Surrogate-model predictions (not simulated directly).

Ba2BiPd3Sb4 (P-4m2) was studied in ML-r2SCAN+rVV10, where its estimated band gap equals 0.0 eV. C12H22N4O2(010) (Fdd2, no. 43) (from the bulk band edges) was studied in ML-DFT-HSE06, where its ionization potential (IP) equals 5.5 eV. The Na–Si antisite pair in HgNa2SiTe4 (C2, no. 5) (charge: 0) was studied in ML-r2SCAN+rVV10, where its swap energy ΔE_swap for two nearby atoms equals 2.0 eV. The (010) surface of Sr2ZnIn2 (C2/m) was studied in ML-DFT-r2SCAN, where its work function φ equals 3.3 eV.